{"formula": "MgCr2S4", "sg": "Pmma", "xc": "ML-r2SCAN and HSE06", "clamped-ion dielectric permittivity ε(∞)": 6.58}
{"formula": "cubic HfN (100)/tetragonal PdSe (001) stack", "xc": "ML-r2SCAN+rVV10 with HSE06 band edges", "remark": "this method failed a lab check", "electron barrier height [eV]": 0.23}
{"formula": "Zr2Pd2GaSb", "sg": "I-42d", "xc": "ML-HSE06 with spin-orbit coupling", "predicted E_gap [eV]": 0.71}
{"formula": "La2Pb2O7", "sg": "Fd-3m", "case": "temp. 300 K", "xc": "ML-r²SCAN", "isotopically pure lattice thermal conductivity [W m-1 K-1]": 4.9}
{"formula": "MgBa6Ga4", "sg": "P-6m2", "xc": "ML-r²SCAN", "ω_p [eV]": 1.68}
{"formula": "Ca2GeS4", "sg": "Cm", "xc": "ML-r2SCAN, without spin-orbit coupling, over all directions", "effective mass of electrons [m_e]": 0.76}
{"formula": "La3AlN4", "sg": "P2/c", "xc": "ML-r²SCAN", "effective mass of electrons [m_e]": 0.80}
{"formula": "In0.625Ga0.375As/In0.5Al0.5As0.6875Sb0.3125 interface, strained to InP (110)", "xc": "ML-HSE06 + spin-orbit coupling", "remark": "this method failed a lab check", "barrier height for electrons going from In0.625Ga0.375As to In0.5Al0.5As0.6875Sb0.3125 [eV]": 0.70}